Values estimated by a neural network for materials that may not exist (not calculations):

Task: estimate the ML-r2SCAN+rVV10 with HSE06 band edges result for a Sb-on-Sn substitution in Sr3SnO (space group Pnma, No. 62) (remark: further charges may be stable).
Answer: (0/1+) thermodynamic transition level above the valence band edge 0.53 eV

Q: What does ML-DFT (r2SCAN) give for ErHg2 (space group P6/mmm, No. 191)?
A: The plasma frequency is 5.72 eV.

Q: What does ML-DFT (r2SCAN) give for Y3Er4ZnIn4 (space group P6_3/mmc, No. 194)?
A: The B0 is 62 GPa.

Task: estimate the ML-r2SCAN+U result for NiHfTeO6 (space group P-31c, No. 163).
Answer: formation enthalpy -2.03 eV per atom

Q: What does ML-DFT (r2SCAN) give for the (110) facet of BaSiNP (space group I2_12_12_1, No. 24)?
A: The γ_surf is 0.72 J/m^2.

Q: What does ML-r2SCAN with HSE06 band edges give for a vacant C site in calcium ethanedioate (space group Pmna, No. 53) (remark: further charges may be stable)?
A: The (0/1+) thermodynamic transition level above the valence band edge is 1.16 eV.

Q: What does ML-hybrid DFT (HSE06) give for Cr2Rh6Ir (space group P3m1)?
A: The estimated E_gap is 0.00 eV.

Task: estimate the ML-r2SCAN+rVV10 with HSE06 band edges result for a native W interstitial in WB2O6 (space group Pmn2_1, No. 31) (growth conditions most conducive to defect formation) (remark: further charges may be stable).
Answer: defect formation energy with EF halfway between the VBM and CBM -0.51 eV

Q: What does ML-DFT (r2SCAN) give for Y3AuAl3 (space group C2/m, No. 12)?
A: The formation enthalpy is -0.62 eV per atom.

Q: What does ML-r2SCAN+rVV10 with HSE06 band edges give for a sillenite Bi12SiO20 (100)/tetragonal InGaP2 (112) [zincblende (110)] stack?
A: The VBM of Bi12SiO20 relative to InGaP2 is -1.72 eV.

Q: What does ML-r2SCAN with hybrid band edges give for a-Zr0.6Ga0.4O1.8 in contact with MoS2 monolayer (remark: a learned potential made the glass; this method failed a lab check)?
A: The conduction-edge offset (Zr0.6Ga0.4O1.8 relative to MoS2) is 1.68 eV.

Task: estimate the ML-hybrid DFT (HSE06) result for a P-on-In antisite in ordered In0.5Al0.5P (space group P-4m2, No. 115) (remark: further charges may be stable).
Answer: (0/1+) thermodynamic transition level above the valence band edge 1.31 eV

Task: estimate the ML-hybrid DFT (HSE06) result for Y2Be2SiO7 (space group P-421m).
Answer: estimated E_gap 6.98 eV

Q: What does ML-r2SCAN+rVV10 give for amorphous Ge9Te53Se38 (at.%) (remark: a learned potential made the glass)?
A: The mass density is 5.13 g/cm3.

Task: estimate the ML-r2SCAN+rVV10 result for Lu2Ti2Hg4Au2Se11 (space group P2_12_12_1, No. 19).
Answer: shear modulus 14.6 GPa

Q: What does ML-DFT (r2SCAN) give for BAs (001) with a Cu3Se2 overlayer?
A: The interfacial energy σ is 0.39 J/m^2.

Q: What does ML-DFT (r2SCAN) give for Cu9Pb2Sn8 (space group P-3m1, No. 164)?
A: The estimated E_gap is 0.00 eV.

Q: What does ML-r2SCAN with HSE06 band edges give for Ga2AsP (001) with a Ni2Ga3 overlayer (remark: this method failed a lab check)?
A: The barrier height ΦBn is 1.12 eV.

Task: estimate the ML-DFT (r2SCAN) result for the (201) facet of RaCaTi2O6 (space group Pmc2_1, No. 26).
Answer: γ_surf 1.04 J/m^2

Q: What does ML-r2SCAN with HSE06 band edges give for β-Ga2O3 (-201) with a Ti5Ge3 overlayer (remark: this method failed a lab check)?
A: The barrier height ΦBn is -0.20 eV.

Q: What does ML-r2SCAN on a learned potential's paths give for N diffusion via vacancies in Y5CN4 (space group R-3m, No. 166) (path: the easiest)?
A: The barrier height for migration is 2.44 eV.

Task: estimate the ML-DFT (r2SCAN) result for the a-SiO2/a-HfO2 interface with Sc–Nb oxide interlayer (cation ratio 50:50) (remark: a learned potential made the glass; this method failed a lab check; the HfO2 is largely crystalline).
Answer: ΔVT -0.106 V

Q: What does ML-DFT (r2SCAN) give for WMn7 (space group P-6m2, No. 187)?
A: The estimated E_gap is 0.00 eV.

Task: estimate the ML-r2SCAN+D4 result for SmAl30As2PS36 (space group Cm, No. 8).
Answer: shear modulus 24.9 GPa